The numbers that follow are not calculations or measurements: all are machine-learned estimates of what the specified method would give. Some random noise has been added.

In surrogate HSE06 hybrid DFT, the binding energy (positive if they attract) (between neutral defects) associated with the (Al_Ga–Moᵢ) defect complex in GaN is about 0.70 eV.
Surrogate HSE06 hybrid DFT | interstitial Co next to interstitial Mn in cubic BAs (F-43m) | pairing energy (neutral pair from neutral constituents, positive = bound) | 1.4 eV
The short answer is that the surrogate HSE06 hybrid DFT binding energy (neutral pair from neutral constituents, > 0 is attractive) for the fluorine–zinc complex (F$_\text{O}$–Zn$_\text{i}$) in quartz (silica) (P3$_2$21) is 0.6 eV.
The binding energy of the complex (energy released on pairing) for neutral pair from neutral constituents for the O_i-B_i associate in fluorite CaF2, according to surrogate HSE06 hybrid DFT, is 9.4 eV.
